Estimated by a model fitted to DFT

film of hexagonal hafnium (10-10) on rhombohedral indium monoselenide (0001)
functional: estimated r2SCAN+rVV10
remark: this method failed a lab check: work of separation
ideal work of separation: 2.29 J m⁻²

Pm-3m TiRu(110) on P4/mmm BaNb7O9(001)
functional: estimated r2SCAN+rVV10
ideal work of separation: 2.22 J m⁻²